Output of a DFT surrogate for real and hypothetical materials (not simulated directly):

We ran ML-r²SCAN+rVV10 on monoclinic Mg3Cd12Te5Se10 (C2/m) and found that its mean lattice thermal conductivity with one isotope of each element at 300 K by the Boltzmann equation in r2SCAN is 1.64 W/(m K). When the (11-21) hexagonal Pd3PbSn2 surface (P-62m) is calculated with ML-DFT-r2SCAN, the surface energy is 0.95 J/m². We ran ML-r²SCAN+U on orthorhombic AlHf2O5 (Cmcm) and found that its mean electron mass is 1.58 electron masses. When orthorhombic CaPdCu (Imma) is calculated with ML-DFT-r2SCAN, the bulk modulus is 91 GPa. When monoclinic Na2IrO3 (C2/c) is calculated with ML-DFT-r2SCAN, the electronic permittivity is 7.48. When a film of Mg2Si(111) on Ge2Sb2Te5(0001) is calculated with ML-r²SCAN+rVV10 with HSE06 band edges, the valence offset (film less substrate) is 0.33 eV. When rhombohedral Zr2Ti2Mn2Al (R-3m) is calculated with ML-DFT-r2SCAN, the shear modulus is 61 GPa. We ran ML-r²SCAN+rVV10 on the interface between RuAl(110) and wurtzite-type BeO(10−10) (remark: this method failed a lab check) and found that its work of separation is 0.90 J/m². We ran ML-DFT-r2SCAN on orthorhombic Mg3V12Si4Mo4 (P21212) and found that its predicted band gap is 0.00 eV. We ran ML-r²SCAN+rVV10 on Mg2ZnSnGe2Sb6 (P-1) and found that its mean lattice thermal conductivity with one isotope of each element at 300 K by the Boltzmann equation in r2SCAN is 4.8 W/(m K). We ran ML-DFT-r2SCAN on monoclinic Ca2Rh2In (C2/c) and found that its shear modulus is 29.2 GPa. When amorphous SiO2/HfO2 with an oxide layer of 50% Ta and 50% V is calculated with ML-DFT-r2SCAN (remark: a learned potential made the glass; this method failed a lab check; the HfO2 is largely crystalline), the threshold shift is -0.288 V.